{"compound": "NiTe5", "space_group": "P21/m", "system": "(10-4) surface", "method": "ML-r²SCAN", "work function [eV]": 4.73}